P42/mnm TaO2(100) on I4/mmm WSi2(110); ML-r2SCAN+rVV10 (remark: this method failed a lab check); W_sep 1.83 J m⁻²
cubic SrO(100)/cubic InSb(110) interface, coincidence cell 2; ML-r2SCAN+rVV10 (remark: this method failed a lab check); W_sep 0.39 J m⁻²
P-3m1 Cs2PtC2(10-10) on Cmce Ba2PdF6(100), fit 2; ML-r2SCAN+rVV10 (remark: this method failed a lab check); W_sep 0.47 J m⁻²
P63/mmc Dy(10-10) on I4/m Ti5Te4(110); ML-r2SCAN+rVV10 (remark: this method failed a lab check); W_sep 1.64 J m⁻²
cubic La(111)/NaCl-type NaI(100) interface; ML-r2SCAN+rVV10 (remark: this method failed a lab check); W_sep 0.46 J m⁻²
Cmcm CaTi2O4(001) on Fd-3m La2Zr2O7(110); ML-r2SCAN+rVV10 (remark: this method failed a lab check); W_sep 1.36 J m⁻²
Fm-3m Pd(111) on Pm-3m RbCaF3(100); ML-r2SCAN+rVV10 (remark: this method failed a lab check); W_sep 0.61 J m⁻²
orthorhombic AuSn4(010)/cubic LuS(100) interface; ML-r2SCAN+rVV10 (remark: this method failed a lab check); W_sep 1.29 J m⁻²